According to ML-DD-RSH-CAM, Cl_{O} in BaZn2(AsO4)2 (P21/c, monoclinic) (remark: further charges may be stable) has a (+1/0) level relative to the valence band maximum of 5.26 eV. At the ML-DFT (r2SCAN) level, CaFeN2 (Fdd2) shows an intraband plasma frequency of 0.88 eV. According to ML-DFT (r2SCAN), SnSi3 (C2) has an electron effective mass of 0.32 m0. According to ML-r2SCAN with HSE06 band edges, Ga on Ge's site in Mg2GeO4 (Pnma) (in the growth that favours it most) (remark: further charges may be stable) has a defect formation energy E^f for a mid-gap Fermi level of 1.04 eV. At the ML-r2SCAN+rVV10 level, Pm-3m CsPbF3(110) on top of Fm-3m Cs2PtCl6(111) (remark: this method failed a lab check) shows a work of separation of 0.24 J/m^2. According to ML-DFT (r2SCAN), BiZnP amorphous alloy (atomic ratio Bi:Zn:P = 71:19:10) (remark: a learned potential made the glass) has a formation energy per atom (E_form) of 0.11 eV per atom. According to ML-DFT (r2SCAN), wadeite-type K2Si4O9 (remark: without LO-TO splitting) has a highest phonon wavenumber at q = 0 (without LO–TO splitting) of 1184 1/cm. At the ML-r2SCAN with HSE06 band edges level, Zr5Ge3 on InAlP2(110) (remark: this method failed a lab check) shows an n-type Schottky barrier of 0.93 eV.